Rough figures, taken from calculations and perturbed at random

GaN, Al on the Ga site complexed with B on the Ga site (Al_Ga–B_Ga) by approximate HSE => binding energy (positive if they attract) (Al_Ga(0) + B_Ga(0) → Al_Ga–B_Ga(0)) -0.04 eV
HfO2 (space group Pca21), Y on Hf's site next to a vacancy of O by approximate HSE => binding energy (positive if they attract) (Y_Hf(-1) + v_O(+2) → Y_Hf–v_O(+1)) 0.49 eV
4H-SiC, C-on-Si antisite defect complexed with P on the Si site (C_Si–P_Si) by approximate HSE => binding energy (positive if they attract) (Fermi level at mid-gap) 0.19 eV
α-quartz SiO2 (space group P3221), S on O's site next to a vacancy of O by approximate HSE (remark: S_O–v_O(-2) has rearranged away from the named sites; the host may rearrange around S_O–v_O(-2)) => binding energy (positive if they attract) (Fermi level at the conduction band's bottom) 0.41 eV
Ge, substitutional Al complexed with substitutional C (Al_Ge–C_Ge) by approximate HSE => binding energy (positive if they attract) (Al_Ge(-1) + C_Ge(0) → Al_Ge–C_Ge(-1)) 0.47 eV